All values below are estimates from a machine-learned model of what the named method would give, not calculations or measurements. Some random noise has been added.

The interfacial work of separation obtained with ML-r2SCAN for a layer of Fe(110) on a substrate of RuSi(110) (caesium chloride structure) with H at 0.58 monolayer coverage sandwiched between them (remark: not checked against measurements) is 3.1 J/m2.
For Cu(111) on MoO3(100) (molybdite structure) with H at a dose of 5.8e14 cm^-2 between them (remark: this method failed a lab check: a work of adhesion's change between two substrates), we find the ML-r2SCAN+rVV10 relaxed work of adhesion to be 0.70 J/m2.
Q: What is the ML-r2SCAN+rVV10 interfacial work of separation (both surfaces relaxed, impurity retained by the one that binds it more strongly) for a layer of Rh(111) on a substrate of Ta-ended tungsten carbide-type TaN(0001) with 1.9e14 B atoms per square centimetre sandwiched between them (remark: this method has passed no lab check, and failed one on pairs that react)? A: 6.2 J/m2.
Using ML-r2SCAN+rVV10, we find that the interfacial work of separation for a layer of Cr(110) on a substrate of TaN-ended ε-TaN-type TaN(11-21) with 11.4 atoms of P per square nanometre sandwiched between them (remark: this method has passed no lab check, and failed one on pairs that react) is about 1.9 J/m2.
According to ML-r2SCAN+rVV10, the relaxed work of separation (cost per unit area of detaching the film, with the impurity on the more favourable face) for Tl(0001)/MoSi2(001) (molybdenum disilicide structure) with Cl at an areal density of 12.7 nm^-2 between film and substrate (remark: this method has passed no lab check, and failed one on pairs that react) equals about 0.7 J/m2.
For the Pd(111)-on-spinel-type MgAl2O4(001) interface carrying an amount of C equivalent to 0.81 ML (remark: this method failed a lab check: a work of adhesion's change between two substrates), the ML-r2SCAN+rVV10 impurity-modified work of separation is 0.30 J/m².
If ML-r2SCAN+rVV10 is used for the Ru(0001)-on-tugarinovite-type MoO2(010) interface carrying 7.4 atoms/nm² of Cl (remark: this method has passed no lab check, and failed one on pairs that react), the resulting interfacial work of separation is about 0.4 J/m².
The relaxed interfacial work of separation obtained with ML-r2SCAN+rVV10 for the Sn(100)/rock salt-type VC(001) stack with a sheet density of 1.0e15 F atoms per cm² between the layers (remark: this method has passed no lab check, and failed one on pairs that react) is 1.3 J/m².
For a system consisting of delafossite-type PtCoO2(11-20) coated with Pt(001), with 0.45 ML of Ti at the boundary (remark: not checked against measurements), the ML-r2SCAN interfacial work of separation (both surfaces relaxed, impurity retained by the one that binds it more strongly) is 2.94 J/m².
The short answer is that the ML-r2SCAN impurity-modified work of separation for the Ni(111)-on-Hf-ended orthorhombic perovskite-type SrHfO3(010) interface carrying 0.60 ML of C (remark: not checked against measurements) is 0.7 J/m2.
For W(110) bonded to HfO2(-111) (baddeleyite structure) with H at 10.3 atoms per nm² in between (remark: not checked against measurements), ML-r2SCAN gives the interfacial work of separation as about 0.7 J/m².
ML-r2SCAN predicts the film-substrate work of separation (including relaxation, with the impurity remaining on the surface where it is more stable) for an overlayer of Pt(111) on delafossite-type PtCoO2(01-12) with 10.6 atoms of F per square nanometre at the buried interface (remark: not checked against measurements) to be about 1.64 J/m².
